Neural-network predictions for materials that may not exist:

When InMg2NS2 (space group Cmc21) is calculated with ML-r2SCAN+rVV10, the formation energy is -1.1 eV per atom. When HfLuSb2 (space group R-3m) is calculated with ML-r2SCAN meta-GGA, the bulk modulus is 84 GPa. We ran ML-r2SCAN meta-GGA on the (221) surface of HfNi5Sb (space group P4/mmm) and found that its work function is 4.5 eV. We ran ML-r2SCAN meta-GGA on melt-quenched amorphous B22Fe21Ga52W5 (remark: a learned potential made the glass; the modulus is about 15% above a fully relaxed glass's) and found that its Young's modulus is 114 GPa.